Surrogate-model predictions

Q: What does estimated HSE give for Ba on Hf's site next to Re on Hf's site in monoclinic HfO2 (P21/c) (remark: shallow levels aren't counted)?
A: The (+2/+1) CTL below the CBM is 4.97 eV.

Task: estimate the ML-HSE result for Sn on Al's site next to interstitial H in α-Al2O3 (R-3c) (remark: shallow levels aren't counted).
Answer: (−1/−2) CTL below the CBM 1.51 eV